Estimates, from a fitted model

For each compound: ML-estimated Debye θ [K]; ML-estimated α_L [10⁻⁶/K]; ML-estimated bulk modulus B [GPa]; ML-estimated hardness [GPa]
Si2Ni3Se6 227 13.9 51 3.65
La0.743Fe1.9Rh2.1Sb12 [Im-3, no. 204] 275 12.1 90 4.87
Ca2Cu2Mn(SO)2 319 14.6 80 3.42
Ce6Sn7 209 14.3 61 2.47
ErCoSb 274 12.0 100 5.2
GdMn4Co3O12 555 9.6 200 11.0
AgSn 187 19.1 62 1.10
Al3Tm0.67Y0.33 424 15.1 80 2.52
Sc6S5P 470 12.7 110 5.6
Ni2CeAl8 446 13.2 100 5.6
VP12Os4 507 6.4 190 12.9
SmEuCu6AgSn2 257 16.4 90 3.93
SnPd2In 194 18.2 120 2.65
Ta0.72Ru1.28 337 7.7 270 7.3
K3Bi3N4 194 22.0 31 1.92
Yb2S6P5 258 11.9 40 3.28